Estimates, from a fitted model

compound | ML-estimated band-gap energy [eV]
CdBa2O2 (Cm) = 2.3
Sr2Al4SnSe9 = 2.8
Zn2Y2SiO7 = 5.1
SrLu2S4 = 3.0
GaAg5Se4 = 1.0
CaO0.1Cl1.9 = 7.1
Mg0.27Hg0.73Te = 0.49
Mn2Al2O7 = 2.2
Eu0.5Gd0.5TaO4 = 4.2
Ba6STe5 = 3.0
Tl3Sb0.92As0.08S3 = 1.8
Fe2SI2O11 = 2.3
Ag2CdSiS4 = 2.7
Nb2Si0.6Sn0.4Te4 (P21/c) = 0.13
In2SiO = 0.8
SmH3 = 2.5
CrGe2 = 0.36
CuPbGeSe3 = 1.2
Bi2SBr2O11 = 3.9
Al0.12Ga0.88CuO2 = 2.6
Cd3As0.99P1.01 = 0.22
Ag2GeS2.4Te0.6 = 1.5
Rb0.41Cs0.59PbI3 = 2.0
Er0.9Sm0.1O0.7H1.6 = 2.9